Machine-learning estimates for materials that may not exist (not first-principles results):

When MgHgSi2As4 (space group I-4) is calculated with ML-r²SCAN+rVV10, the hole mass is 0.43 m_e.
We ran ML-r²SCAN+rVV10 on K2Rb3InI2Br4 (space group P-1) and found that its hole mass is 4.7 m_e.
We ran ML-r²SCAN+rVV10 on RbAlFe3S5 (space group P-1) and found that its hole mass is 11.6 m_e.
We ran ML-DFT-r2SCAN on monoclinic Al7In4Sb11 (space group C2/m, monoclinic) and found that its hole mass is 0.40 m_e.
When orthorhombic La8Si2MoS2O14 (space group Amm2, orthorhombic) is calculated with ML-DFT-r2SCAN, the hole mass is 5.3 m_e.
When hexagonal TbPO4 (space group P6_422, hexagonal) is calculated with ML-DFT-r2SCAN, the hole mass is 3.3 m_e.
We ran ML-DFT-r2SCAN on triclinic Nd2Au4O9 (space group P-1, triclinic) and found that its hole mass is 3.5 m_e.
We ran ML-r²SCAN+U on tetragonal Na5Li5Fe14O24 (space group I-4, tetragonal) and found that its hole mass is 12.4 m_e.
We ran ML-r²SCAN+rVV10 on monoclinic Cr4SbP3S15 (space group Cc, monoclinic) and found that its hole mass is 8.8 m_e.
When cubic SrMo2O7 (space group Pa-3, cubic) is calculated with ML-DFT-r2SCAN, the hole mass is 21.6 m_e.
We ran ML-r²SCAN+rVV10 on rhombohedral H13C10SN15 (space group R3m, rhombohedral) and found that its hole mass is 11.6 m_e.
We ran ML-r²SCAN+rVV10 on monoclinic C16H14N2O4Pb (space group C2/c, monoclinic) and found that its hole mass is 6.5 m_e.
When CuAl2SiBS7 (space group P31) is calculated with ML-DFT-r2SCAN, the hole mass is 3.3 m_e.
When Li6Te7Mo6W4Se16 (space group Cmcm) is calculated with ML-r²SCAN+rVV10, the hole mass is 1.18 m_e.
When rhombohedral Rb2PdSe3O12 (space group R-3m, rhombohedral) is calculated with ML-DFT-r2SCAN, the hole mass is 5.0 m_e.
When tetragonal Au2(SO3)2(SO4) (space group P-42c, tetragonal) is calculated with ML-r²SCAN+rVV10, averaged at 300 K, the mean hole mass is 6.4 mₑ.
When orthorhombic KCoCl4 (space group Cmcm, orthorhombic) is calculated with ML-r²SCAN+U, the hole mass is 3.8 m_e.
When K2ScCrS4 (space group P2/m) is calculated with ML-r²SCAN+U, the hole mass is 1.14 m_e.
When Ag2ZnSiTe4 (space group I-42m) is calculated with ML-r²SCAN+rVV10, without spin-orbit coupling, averaged at 300 K, over all directions, the mean hole mass is 0.46 mₑ.
When YBi3Te6 (space group R-3m) is calculated with ML-r²SCAN+rVV10, the hole mass is 0.57 m_e.
When trigonal BeZrN2 (space group P3m1, trigonal) is calculated with ML-HSE06 with spin-orbit coupling where it matters, averaged at 300 K, over all directions, the mean hole mass in HSE06 is 0.77 mₑ.
When triclinic KTlFe2Br8 (space group P-1, triclinic) is calculated with ML-r²SCAN+U+rVV10, the hole mass is 4.7 m_e.
When CaMg3Se4 (space group P-3m1) is calculated with ML-DFT-r2SCAN, the hole mass is 0.92 m_e.
When monoclinic KRbNa4P4Au6 (space group P2_1/m, monoclinic) is calculated with ML-DFT-r2SCAN, the hole mass is 0.53 m_e.